Estimated by a model fitted to DFT

1. monoclinic HfO2, nearest-neighbour configuration of a single Na interstitial and Zr on the Hf sublattice: surrogate HSE06 (remark: shallow levels aren't counted) 0/-1 level relative to the VBM 5.45 eV
2. wurtzite AlN [P63mc], first-neighbour pair formed by a vacant Al site and interstitial Cr: estimated HSE06 (remark: shallow levels aren't counted) transition level above valence band (0/-1) 2.81 eV
3. hexagonal La2O3, Zn_La-V_La complex: ML-estimated HSE06 (remark: shallow levels aren't counted) transition level above valence band (-2/-4) 1.82 eV
4. HfZrO4 [Pc], complex of S replacing an O atom and Sc on the Hf site, an ordered alloy: ML-estimated HSE06 (remark: shallow levels aren't counted) E(+1/-1) − E_VBM 2.37 eV